Surrogate-model predictions

Calculations on a Hf(0001) [P6$_3$/mmc]/TiO$_2$(112) [I4$_1$/amd] junction with ML-predicted r2SCAN+rVV10 (remark: this method failed a lab check: work of separation) yield an interfacial work of separation of 3.09 J m-2. With ML-predicted r2SCAN+rVV10, we obtain for P42/mnm RuO2(100) on I4/mmm NbGa3(001) an interfacial work of separation of 3.05 J m-2. Calculations on I4/mcm Mo2B(001) on Fm-3m CoSi2(110) with ML-predicted r2SCAN+rVV10 yield an interfacial work of separation of 4.74 J m-2. With ML-predicted r2SCAN+rVV10, we obtain for Pna21 ZnCl2(100) on Fm-3m ZrO2(111) an interfacial work of separation of 0.93 J m-2.